Within ML-r²SCAN, amorphous Hf81Mg14Zr5 oxide (remark: a learned potential made the glass) is found to have a static relative permittivity εr of 19.

amorphous La56Ge19Co14Ti11 oxide was studied in ML-r²SCAN (remark: a learned potential made the glass), where its static relative permittivity εr equals 20.

As24Ga12Se64 glass was studied in ML-r²SCAN (remark: a learned potential made the glass), where its static relative permittivity εr equals 12.

Within ML-r²SCAN, 82Ta2O5-12Nb2O5-6Sc2O3 glass (mol%) (remark: a learned potential made the glass) is found to have a static relative permittivity εr of 19.

Si0.74La0.26O1.225N0.43 glass was studied in ML-r²SCAN (remark: a learned potential made the glass), where its static relative permittivity εr equals 11.

Within ML-r²SCAN, amorphous Fe89Al11 oxynitride with 35% N (remark: a learned potential made the glass) is found to have a static relative permittivity εr of 16.

Within ML-r²SCAN, Sb6Se83Te11 glass (remark: a learned potential made the glass) is found to have a static relative permittivity εr of 13.

Ge28Si63Ga9 glass was studied in ML-r²SCAN (remark: a learned potential made the glass), where its static relative permittivity εr equals 17.

Si0.65Ca0.28Zn0.07O0.66N0.66 glass was studied in ML-r²SCAN (remark: a learned potential made the glass), where its static relative permittivity εr equals 10.

Si0.86B0.14O1.047N0.589 glass was studied in ML-r²SCAN (remark: a learned potential made the glass), where its static relative permittivity εr equals 5.1.

Si0.81Y0.12Al0.07O0.392N1.009 glass was studied in ML-r²SCAN (remark: a learned potential made the glass), where its static relative permittivity εr equals 9.

Within ML-r²SCAN, amorphous Si96Ti4 oxide (remark: a learned potential made the glass) is found to have a static relative permittivity εr of 3.9.